ML estimates for materials that may not exist.

- GaAs/In0.875Ga0.125As0.375P0.625 on InP(001): ML-HSE06 with spin–orbit coupling estimated second layer's gap 1.0 eV